According to ML-r2SCAN+rVV10 with HSE06 band edges, P4/mmm TaRu(101) on Pnma SrCaSi(001), fit 3 (remark: this method failed a lab check) has an electron barrier of 0.45 eV. According to ML-r2SCAN, crystalline Ti<sub>3</sub>Ta on top of a-Al<sub>2</sub>O<sub>3</sub>, interfacial oxygen 2 nm⁻² (remark: a learned potential made the glass) has a unrelaxed work of separation of 3.61 J/m². According to ML-HSE06, IrTa<sub>7</sub>Nb<sub>7</sub>ReO<sub>40</sub> (No. 8) has an electronic permittivity of 4.30. At the ML-HSEsol level, MgSnGe<sub>2</sub>O<sub>6</sub> (No. 58) shows an estimated band gap of 3.55 eV.